Surrogate-model predictions

Crystal  Method  Remark  Work of separation [J m⁻²]
Cmcm YGe(111) on I-42d AgAlTe2(101)  estimated r2SCAN+rVV10  this method failed a lab check: work of separation  1
CaAg(010) on TaN(112̄0) (P6̄2m)  estimated r2SCAN+rVV10  -  2.1
Mo₃Te₄(101̄1) on ScAlCO(011̄2)  estimated r2SCAN+rVV10  this method failed a lab check: work of separation  0.6
P6/mmm AlB2(10-12) on P-6m2 TaN(10-10)  estimated r2SCAN+rVV10  -  2.5